Surrogate-model predictions

Compound	Method	Remark	Work of separation [J/m²]
film of TaTe4(100) on Ti5Si4(001)	estimated r2SCAN+rVV10	-	1.9
film of BaZnF4(010) on CsS(101)	estimated r2SCAN+rVV10	-	0.35
film of LaTaO4(001) on CaCN2(01-12)	estimated r2SCAN+rVV10	-	1.31
film of ZrW2(110) on ScGe2(021)	estimated r2SCAN+rVV10	-	4.05
Fd-3m ZnAl2S4(100) on I4/mmm Ca4As2O(001)	estimated r2SCAN+rVV10	-	0.67
film of NdTe(100) on LaZn5(0001)	estimated r2SCAN+rVV10	-	1.46
film of NbGe2(10-11) on Nb3Te4(10-10)	estimated r2SCAN+rVV10	-	1.38
film of Co2MnSi(111) on ZrTe5(010)	estimated r2SCAN+rVV10	-	1.86
film of Nb3Ge(111) on hexagonal La(0001)	estimated r2SCAN+rVV10	-	2.81
CuPd(110) bonded to W-terminated WC(0001)	estimated r2SCAN+rVV10	this method has passed no lab check, and failed one on pairs that react	4.57
film of WB2(0001) on ZrSiSe(001)	estimated r2SCAN+rVV10	-	2.21
film of Ta3AlC2(0001) on SnO(001)	estimated r2SCAN+rVV10	this method failed a lab check: work of separation	1.73
P4/mmm MnPt(101) on P6/mmm MgB2(10-11)	estimated r2SCAN+rVV10	-	3.11
film of SrPd5(0001) on YGa2(0001)	estimated r2SCAN+rVV10	-	4.04
film of CuGaS2(101) on Ga2AsP(100) [zincblende (110)]	estimated r2SCAN+rVV10	-	0.77
Pnma MoO3(100) on I-42d CuBSe2(101)	estimated r2SCAN+rVV10	-	0.55
film of Mo2N(101) on CdZnTe2(112) [zincblende (110)]	estimated r2SCAN+rVV10	this method failed a lab check: work of separation	2.27
film of hexagonal La(0001) on KLaO2(0001)	estimated r2SCAN+rVV10	this method failed a lab check: work of separation	0.29
film of LuPd(100) on CeO2(111)	estimated r2SCAN+rVV10	this method failed a lab check: work of separation	3.08
film of Y3Ge5(010) on V2MoO8(010)	estimated r2SCAN+rVV10	this method failed a lab check: work of separation	2.23
film of Pd2Si(11-21) on Fe4N(111)	estimated r2SCAN+rVV10	-	3.7
film of PtP2(110) on PrScO3(100)	estimated r2SCAN+rVV10	-	1.48
film of GdSb(100) on NdSe(100)	estimated r2SCAN+rVV10	-	1.61
film of InF3(0001) on tetragonal ZrO2(100)	estimated r2SCAN+rVV10	-	1.33
film of YSF(0001) on CuInSe2(101)	estimated r2SCAN+rVV10	-	0.47
film of Ni3Ge(110) on CaI2(0001)	estimated r2SCAN+rVV10	this method failed a lab check: work of separation	0.6
film of Ti3AlC(100) on LaSb(100)	estimated r2SCAN+rVV10	-	1.61
P42/mnm MgH2(110) on P4/nmm LaOF(001)	estimated r2SCAN+rVV10	-	1.21
film of YPd3(110) on Be(10-10)	estimated r2SCAN+rVV10	-	3.65
Fm-3m Ir2P(100) on P6/mmm ScB2(11-20)	estimated r2SCAN+rVV10	-	5.7
film of KCl(100) on hexagonal MoS2(0001)	estimated r2SCAN+rVV10	-	0.23
film of bcc W(110) on SrTe(100)	estimated r2SCAN+rVV10	this method failed a lab check: work of separation	1.2